Surrogate-model predictions

Crystal	Method	Remark	Work of separation (WoS) [J/m²]
tetragonal Cu₂ZnGeS₄(001) on orthorhombic GeSe(001)	ML-predicted r2SCAN+rVV10	-	0.5
Ibam Ti6Ge5(010) on P-4m2 Ga2AsP(001) [zincblende (100)]	ML-predicted r2SCAN+rVV10	this method failed a lab check: work of separation	1.9
fcc Au(110) on tetragonal Si₃Ge(112) [diamond structure (110)]	ML-predicted r2SCAN+rVV10	this method failed a lab check: work of separation	2.4
hexagonal HfB₂(0001) on hexagonal Pd₂Si(0001)	ML-predicted r2SCAN+rVV10	-	4.7
Im-3m Li(100) on F-43m SiGe(110)	ML-predicted r2SCAN+rVV10	this method failed a lab check: work of separation	2.3
perovskite GdScO₃(100) on cubic PbTiO₃(100)	ML-predicted r2SCAN+rVV10	-	2.2
P-3m1 Er2O2Se(01-11) on Pbcn MgNb2O6(100)	ML-predicted r2SCAN+rVV10	-	0.9
Im-3m Fe(110) on Ama2 Sr2GeSe4(100)	ML-predicted r2SCAN+rVV10	this method failed a lab check: work of separation	1.2
bcc Li(100) on Pu2C3-type Y₂C₃(110)	ML-predicted r2SCAN+rVV10	-	1.6
bcc Ra(100) on hexagonal MgB₂(0001)	ML-predicted r2SCAN+rVV10	-	2.3
rhombohedral CuRhO₂(101̄1) on cubic Ar(111)	ML-predicted r2SCAN+rVV10	-	0.3
hcp Os(0001) on rhombohedral Y₆WO₁₂(101̄1)	ML-predicted r2SCAN+rVV10	this method failed a lab check: work of separation	1.7
Fm-3m LuS(100) on Pmmn Cu3Al(021)	ML-predicted r2SCAN+rVV10	-	1.9
orthorhombic MgB₄(100) on trigonal Se(101̄0)	ML-predicted r2SCAN+rVV10	-	0.9
P63/mmc Hf3Al3C5(0001) on Fd-3m LuIr2(111)	ML-predicted r2SCAN+rVV10	-	3.8
tetragonal MoSi₂(001) on cubic BaS(100)	ML-predicted r2SCAN+rVV10	this method failed a lab check: work of separation	0.7
orthorhombic SrRuO₃(010) on cubic CaO(100)	ML-predicted r2SCAN+rVV10	this method failed a lab check: work of separation	1.1
Fm-3m Ag(111) on P-3m1 CaMg2As2(0001)	ML-predicted r2SCAN+rVV10	this method failed a lab check: work of separation	1.1
orthorhombic CaAg(001) on rock-salt KH(110)	ML-predicted r2SCAN+rVV10	this method failed a lab check: work of separation	0.8
orthorhombic LaRh(111) on cubic GeTe(110)	ML-predicted r2SCAN+rVV10	this method failed a lab check: work of separation	1.6
monoclinic MoO₂(101̄) on hexagonal La(0001)	ML-predicted r2SCAN+rVV10	-	3
hexagonal VB₂(101̄2) on cubic BaSnO₃(110)	ML-predicted r2SCAN+rVV10	this method failed a lab check: work of separation	3
MoSi2-type TaNi₂(001) on hexagonal TaB₂(101̄2)	ML-predicted r2SCAN+rVV10	-	5.1
A15 Cr₃Si(111) on hexagonal InN(0001)A	ML-predicted r2SCAN+rVV10	this method failed a lab check: work of separation	3.6